Calculated results with some random noise added

Within approximate HSE06, C on O's site next to In on Hf's site in monoclinic HfO2 (P21/c) is found to have an E_bind (n-type limit, E_F = E_c, isolated defects minus complex) of -0.21 eV.
Within approximate HSE06, a defect pair of Ga-site Fe and a Ga-site vacancy in wurtzite gallium(III) nitride (P63mc) is found to have an E_bind (Fe_Ga^0 + V_Ga^2- -> (Fe_Ga-V_Ga)^2-, isolated defects minus complex) of 0.33 eV.
Within approximate HSE06, a defect pair of an Au substitutional and a Bi substitutional in c-elemental silicon is found to have an E_bind (neutral pair from neutral constituents, isolated defects minus complex) of 0.81 eV.
A defect pair of O-site F and an O-site vacancy in monoclinic zirconium oxide was studied in approximate HSE06, where its E_bind (F_O^0 + V_O^- -> (F_O-V_O)^-, isolated defects minus complex) equals -0.25 eV.